Task: estimate the ML-HSE06 + spin-orbit coupling result for the In₀.₇₅Ga₀.₂₅As₀.₇₅P₀.₂₅/In₀.₈₁₂₅Ga₀.₁₈₇₅As₀.₆₈₇₅P₀.₃₁₂₅ interface, strained to Hg₀.₅₆₂₅Zn₀.₄₃₇₅S₀.₅Se₀.₅ (110) (remark: this method failed a lab check).
Answer: Ev(In₀.₇₅Ga₀.₂₅As₀.₇₅P₀.₂₅) - Ev(In₀.₈₁₂₅Ga₀.₁₈₇₅As₀.₆₈₇₅P₀.₃₁₂₅) 0.01 eV